A fitted model's guesses

La$_2$HfZn$_3$Rh (P6$_3$/mcm) was studied in ML-r²SCAN, where its estimated band gap equals 0.00 eV.

Within ML-r²SCAN with HSE06 band edges, V$_{Ti}$ in Ti$_2$Pd$_2$GaSb (I-42d) (in the growth environment that most promotes this defect) (remark: further charges may be stable) is found to have a formation energy with Fermi level in mid gap of 2.27 eV.

AlAs0.125P0.75Sb0.125/Si0.875Ge0.125 on Si0.6875Ge0.3125(001) was studied in ML-HSE06 with spin–orbit coupling (remark: this method failed a lab check), where its hole barrier from the first layer into the second equals -0.30 eV.

Sn$_2$Sb (P-3m1) was studied in ML-r²SCAN, where its phonon-limited resistivity at 300 K equals 11.9 μΩ cm.

CaZr$_3$Be$_3$TeSe$_9$ (P1) was studied in ML-DD-r²SCANH with spin-orbit coupling, where its estimated band gap equals 1.37 eV.

Within ML-PBEsol, Li$_2$MgIn (Fm-3m) is found to have a phonon-limited resistivity at 300 K of 7.9 μΩ cm.

Within ML-r²SCAN+rVV10, SrCu$_2$S$_2$ (I4$_1$/amd) (remark: without LO-TO splitting) is found to have a top optical phonon of 391 cm-1.

Within ML-r²SCAN+rVV10, the Pd(001)/TiAl-terminated Ti$_3$AlC(111) interface (remark: this method failed a lab check) is found to have a work of separation of 5.65 J/m².

Within ML-r²SCAN with HSE06 band edges, Ta on Zn's site in Zn2VN3 (Cmc21) (remark: further charges may be stable) is found to have a transition level above valence band (+1/0) of 2.25 eV.

Within ML-r²SCAN+rVV10, AgAu$_2$TaSe$_4$ (P2$_1$) is found to have an estimated band gap of 1.36 eV.

Within ML-r²SCAN with hybrid band edges, amorphous Ta0.9Pr0.1O2.4 on 4H-SiC (remark: a learned potential made the glass; this method failed a lab check; 4f levels left out) is found to have an electron barrier of 0.36 eV.

Within ML-r²SCAN+rVV10, the (20-1) surface plane of Y$_4$N$_2$Se$_2$S (C2/m) is found to have a surface energy of 0.83 J/m2.

Within ML-HSE06, AgCrTiS4 (P2) is found to have an estimated band gap of 1.12 eV.

Within ML-r²SCAN+rVV10, a-As$_5$Sb$_{75}$Se$_{20}$ (remark: a learned potential made the glass) is found to have a formation energy of 0.05 eV/atom.

Within ML-r²SCAN, the (111) surface of CaMo6 (Pm-3m) is found to have an adsorption energy of H2O by r2SCAN of -0.89 eV.

Within ML-r²SCAN+U, copper oxoselenite (Cu$_2$O(SeO$_3$)) (Cc) is found to have a hole mass of 7.9 m_e.

a-As$_{36}$Sb$_9$Te$_{55}$ was studied in ML-r²SCAN+rVV10 (remark: a learned potential made the glass), where its density equals 5.50 g/cm³.

Within ML-r²SCAN, the (001) surface of AcLaDyScO6 (P-1) (remark: 4f levels left out) is found to have an ionization energy of 5.05 eV.

Within ML-r²SCAN+rVV10, a dilute Rh solute in In (C2/m) is found to have a heat of solution from its element of -0.25 eV.

amorphous 41.9Ga$_2$O$_3$·13.2Ta$_2$O$_5$·23.3HfO$_2$·21.7SnO$_2$ was studied in ML-r²SCAN+rVV10 (remark: a learned potential made the glass), where its formation energy equals -2.44 eV/atom.

MgV$_2$(PO$_4$)$_2$(OH)$_2$ (P-1) was studied in ML-r²SCAN+U, where its energy of formation equals -2.42 eV/atom.

amorphous 30.7Ta$_2$O$_5$·44.4SiO$_2$·24.8TiO$_2$ was studied in ML-r²SCAN (remark: a learned potential made the glass), where its formation energy equals -2.92 eV/atom.

The (210) surface plane of Mn$_2$Re$_3$Si$_9$Bi$_6$Mo$_{20}$ (I4/mcm) was studied in ML-r²SCAN, where its work function equals 4.37 eV.

Within ML-r²SCAN+rVV10, C$_{28}$H$_{22}$Cl$_4$O$_4$ (P-1) is found to have an energy of formation of -0.16 eV/atom.

Calcium diffusion via vacancies in Ca$_5$Al$_3$ (P6$_3$/mcm) (path: the easiest) was studied in ML-r²SCAN on a learned potential's paths, where its migration barrier equals 0.41 eV.

Within ML-r²SCAN+rVV10, the CoAl(110)/brookite-structured TiO$_2$(110) interface (remark: this method failed a lab check) is found to have a work of separation of 1.19 J/m².

the Hf$_3$Rh$_5$/InAlP$_2$(001) contact was studied in ML-r²SCAN, where its interface energy equals 0.57 J/m².

Mn$_2$Al$_{11}$Fe$_5$Rh$_7$ (Pmmn) was studied in ML-r²SCAN, where its energy of formation equals -0.66 eV/atom.

the PbSn$_{0.5}$Ti$_{0.5}$O$_3$/BaHf$_{0.75}$Sn$_{0.25}$O$_3$ interface on a (001) Sr$_{0.5}$Pb$_{0.5}$Zr$_{0.25}$Sn$_{0.75}$O$_3$ substrate was studied in an ML model of a dielectric-dependent hybrid with spin–orbit coupling (remark: this method failed a lab check), where its electron barrier from the first layer into the second equals 2.00 eV.

Within ML-r²SCAN, the (210) surface plane of Al$_2$FeO$_4$ spinel is found to have a surface energy of 1.58 J/m2.

ordered SnTe$_{0.5}$S$_{0.5}$ (P2$_1$/c) (temperature: 300) was studied in ML-r²SCAN+rVV10, where its mean lattice thermal conductivity with one isotope of each element at 300 K by the Boltzmann equation in r2SCAN equals 1.07 W/(m K).

Within ML-r²SCAN, the (101) surface of Cr5O2I5 (C2/m) is found to have an adsorption energy of OH by r2SCAN of -0.63 eV.